Tm-Rh-Ir-Ga compound Tm4RhIr2Ga (space group R-3m, No. 166)
functional: ML-r²SCAN
formation energy per atom: -0.96 eV atom⁻¹

yttrium copper manganese oxide (Y7Cu16MnO32) (space group C2, No. 5)
functional: ML-r²SCAN+U
compression modulus: 174 GPa

barium samarium magnesium nitride (Ba2SmMgN3) (space group P-4, No. 81), temperature: 300
functional: ML-r²SCAN
average lattice thermal conductivity κ_L at 300 K without isotope scattering (Boltzmann transport equation, r2SCAN): 2.10 W m-1 K-1

palladium platinum sulfide (PdPt2S4) (space group P4/mmm, No. 123)
functional: ML-r²SCAN
plasma energy: 1.05 eV

strontium indium selenide (Sr2In2Se5) (space group Pbca, No. 61), (100) face
functional: ML-r²SCAN
surface formation energy: 0.43 J/m2

BeCd2GeBr4Cl4 (space group C2/m, No. 12)
functional: ML-r²SCAN+rVV10
m_e*: 0.69 m_e

ClO2F (space group Cmmm)
functional: ML-r²SCAN and r²SCAN+rVV10
optical dielectric constant: 2.81

ZrInGeS4 (space group P-1, No. 2)
functional: ML-HSE
predicted E_g: 0.83 eV

aluminum chromium vanadium oxide (AlCrV2O8) (space group P-1, No. 2)
functional: ML-r²SCAN+U
m_e*: 5.2 m_e

strontium calcium iridium oxide (Sr3CaIrO6) (space group R-3c, No. 167), single Ca ↔ Sr site swap, charge: 0
functional: ML-r²SCAN
antisite pair formation energy (nearby sites): 1.06 eV

amorphous SiO2/HfO2 stack with an oxide layer whose cations are 75% yttrium and 25% gadolinium
functional: ML-r²SCAN
remark: a learned potential made the glass; this method failed a lab check; the HfO2 is largely crystalline
ΔVt: -0.410 V

melt-quenched amorphous S-Y-Te (25 at.% Y and 25 at.% Te, balance S)
functional: ML-r²SCAN+rVV10
remark: a learned potential made the glass
per-atom formation energy: -1.09 eV atom⁻¹

strontium indium arsenide (SrInAs) (space group P4/nmm, No. 129)
functional: ML-r²SCAN+rVV10
formation energy per atom: -0.89 eV atom⁻¹

CaTiSb (space group P4/nmm)
functional: ML-r²SCAN
predicted E_g: 0.00 eV

calcium aluminum sulfide (CaAl2S4) (space group Pnma, No. 62), (101) face
functional: ML-r²SCAN+D4
ionisation energy: 6.32 eV

Si3GeB6Sb8 (space group P-43m, No. 215)
functional: ML-r²SCAN+D4
formation energy per atom: 0.17 eV atom⁻¹

interface between crystalline Pd3Zr and amorphous hafnium oxide, interfacial oxygen 2 nm⁻²
functional: ML-r²SCAN
remark: a learned potential made the glass
unrelaxed work of adhesion: 3.64 J/m2

interface between crystalline TaWC2 and amorphous hafnium oxide, interfacial oxygen 4.5 nm⁻²
functional: ML-r²SCAN
remark: a learned potential made the glass; this method failed a lab check
effective workfunction Φ_eff: 4.13 eV

melt-quenched amorphous Ta0.55Hf0.45O2.27
functional: ML-r²SCAN+rVV10
remark: a learned potential made the glass
per-atom formation energy: -3.32 eV atom⁻¹

SrScZn3Co2Au2 (space group C2, No. 5), (30-1) face
functional: an ML model of the study of adsorption in HSE06 (starting from r²SCAN's structures)
E_ad of F using HSE06: -2.00 eV

junction between AlP1−xSbx (x = 0.125) and In0.3125Al0.5625Ga0.125P (substrate: GaP(001))
functional: ML-HSE06 with spin–orbit coupling
remark: this method failed a lab check
conduction band offset E_c(second layer) − E_c(first layer): 0.25 eV

cubic yttrium dihydride (111)/α-B6O(10-11) contact
functional: ML-r²SCAN+rVV10 with HSE06 band edges
remark: this method failed a lab check
E_c − E_F at the interface: 1.14 eV

LaSr4Ge2 (space group P42/mnm)
functional: ML-r²SCAN
plasma energy: 1.29 eV

manganese zinc indium sulfide (MnZn3InS5) (space group P1, No. 1), (001) face
functional: ML-r²SCAN
surface formation energy: 0.52 J/m2

lanthanum magnesium ruthenium oxide (La3Mg2RuO9) (space group P21/c, No. 14)
functional: ML-r²SCAN
predicted E_g: 1.38 eV

TiGe2 on ZnS(001)
functional: ML-r²SCAN
interfacial energy σ: 0.56 J/m2

Na2PdP2O7 (space group C2/c, No. 15)
functional: ML-HSE
optical dielectric constant: 2.63

rhombohedral KYS2(10-14)/tetragonal potassium azide (100) stack, coincidence cell 2
functional: ML-r²SCAN+rVV10
remark: this method failed a lab check
work of interfacial separation: 0.48 J/m2

Nb-Pt-Ga compound NbPtGa (space group P-6m2, No. 187)
functional: ML-r²SCAN
formation energy per atom: -0.67 eV atom⁻¹

Be2SnSiAs4 (space group I-4, No. 82), P_Si
functional: ML-r²SCAN with HSE06 band edges
remark: further charges may be stable
charge-state transition level (+1/0) referenced to the VBM: 1.08 eV

Hf2Ni/c-BN(110) interface
functional: ML-r²SCAN with HSE06 band edges
remark: this method failed a lab check
E_c − E_F at the interface: 3.25 eV

BiAs3O6 (space group P-3)
functional: ML-r²SCAN
static dielectric constant ε_0: 11.6